Predictions of a model fitted to DFT for real and hypothetical materials (not simulated directly).

ZnRbBP<sub>2</sub>O<sub>8</sub> (P-1, #2) was studied in ML-DFT (r2SCAN), where its CBM effective mass equals 0.57 m_0.

the Zr<sub>6</sub>YCe<sub>7</sub>N<sub>14</sub>(2-1-13) surface (R-3, #148) was studied in ML-DFT (r2SCAN), where its E<sub>surf</sub> equals 1.26 J/m2.